ML estimates for known or invented materials (not simulated directly):

When orthorhombic Cs₂RbAlAs₂ (Ibam, No. 72) (300 K) is calculated with ML-r²SCAN+rVV10, the median phonon MFP for thermal transport is 9.8 nm.
We ran ML-r²SCAN on hexagonal Al₄As₆O₂₁ (P6̄2c, No. 190) (300 K) and found that its median phonon MFP for thermal transport is 48 nm.